crystal; functional; remark; W_sep [J/m²]
tetragonal CuGaSe2(110) with an orthorhombic V2MoO8(010) overlayer; ML-r2SCAN+rVV10; this method failed a lab check; 0.85